Estimates, from a fitted model

For each compound: ML-estimated modulus of rigidity [GPa]; ML-estimated characteristic Debye temperature [kelvins]
Fm-3m SmF₂ is 35, 312
La₀.₄Gd₀.₆ is 18, 158
Fe2InB2 is 90, 479
Ni₀.₉₉Mo₀.₀₁ is 80, 467
MnAg₂.₃₁Ge₁.₆₉ is 30, 231
Sc₀.₂₅B₀.₇₅As is 67, 458
Zn0.74Fe0.171Cu0.009Pb0.08Sc2O4 is 70, 566
Ti₈Si₇Sn is 90, 595
Pnma CaEr₂S₄ is 33, 289
TaC₀.₂₉₈₂Si₀.₆₉₅₈ is 120, 398
Ho4MgOs is 29, 206
Ta2RuC is 130, 391
I4/mmm Gd₂CaAl₂O₇ is 110, 591
RbZnH₃ is 11, 236
Hf3Si0.8Ge0.2C2 is 130, 450
FeB₂S₄ is 41, 429